## BaNiPtO6 (P-1), at 300 K
ML-r2SCAN results
lattice thermal diffusivity: 2.85 mm²/s

## CsLi2VO4 (I-42m)
ML-r2SCAN results
predicted electronic band gap E$_{g}$ with SOC included: 4.21 eV

## ZnPaF6 (R-3)
ML-r²SCAN+U shifted to the HSE06 gap results
long-wavelength index of refraction: 1.484

## Zr$_{3}$Pt$_{3}$AuAl$_{2}$ (Amm2)
ML-r2SCAN results
cell volume per atom: 17.8 A^3/atom